# ML estimates for known or invented materials

Calculations on R-3m MoB2(10-14) on F-43m AlAs(110) with ML-r²SCAN+rVV10 (remark: this method failed a lab check) yield an ideal work of separation of 1.63 J m⁻².
With ML-r²SCAN+rVV10 with HSE06 band edges, we obtain for a NdHg(100)/GdAlO3(100) Schottky contact (remark: this method failed a lab check; 4f levels left out) an n-type Schottky barrier of 2.07 eV.
Calculations on Se diffusion via vacancies in BaSe in Fm-3m, cubic (ion charge: -2, path: the easiest) with ML-HSE06 on a learned potential's paths yield an activation energy for migration of 1.58 eV.
With ML-r²SCAN+rVV10, we obtain for the (123) surface of Ba6Mg7F26 in Immm an ionization potential of 8.19 eV.
Calculations on amorphous La0.7Al0.3O1.5 on InP with ML-r²SCAN with hybrid band edges (remark: a learned potential made the glass; this method failed a lab check) yield a conduction band offset (CBO, barrier for electrons) of 2.71 eV.
Calculations on Cu in dilute solid solution in Cr in I-43m, cubic with ML-r2SCAN yield a solution energy E_sol (elemental solute reference) of 0.69 eV.
With ML-r²SCAN+rVV10, we obtain for BaMnZn3As4 in P42/nmc a B0 of 58 GPa.
With ML-r2SCAN, we obtain for a (01-14)-oriented Ni2Cu surface in P-3m1, trigonal a surface energy per unit area of 2.05 J m⁻².